Estimates, from a fitted model

Columns: ML-estimated thermal conductivity [W/mK]; ML-estimated heat of formation [eV per atom]; ML-estimated Debye θ [K]; ML-estimated shear modulus [GPa]
FeI3 (iron(III) iodide): 1.1 -0.30 120 7.8
Pr2Ge2O7: 2.2 -2.9 423 53
Cd0.96Be0.04Te: 2.8 -0.49 161 14.7
Al4.95O12Sc0.05Yb3: 6.5 -3.6 615 104
PtCs: 2.7 -0.16 110 9.2
Mn0.8Mg0.2Nb2O4: 3.7 -2.5 482 76
Na9AlTe6 (I4/mcm): 0.9 -1.0 184 9.6
MgGeP2 (magnesium germanium phosphide): 21 -0.41 400 32.9
Ni5Cu2YbSb4: 18 -0.39 278 45.7
rhombohedral CsTeS2 (R-3m): 0.73 -0.65 143 8.1
MnNaC3As3O: 3.8 0.01 203 10.8
Sb0.3P0.7: 6.3 -0.03 271 25.7
Ge1.8N3.71O0.22Si1.2: 19 -0.74 687 102
Zr0.7Hf0.3Se0.9: 4.0 -1.4 336 66
Bi2Sr2Ca: 1.2 -1.0 178 17.6
Ag3SiP7: 1.6 -0.13 326 36.9